Surrogate-model predictions

compound  theory  remark  work of separation [J/m²]
Cr3C2(001)/Gd3BiO3(100) stack  surrogate r²SCAN+rVV10  this method failed a lab check: work of separation  2.59
Immm K2PtS2(001) on R-3m Ba2NF(10-14)  surrogate r²SCAN+rVV10  -  0.41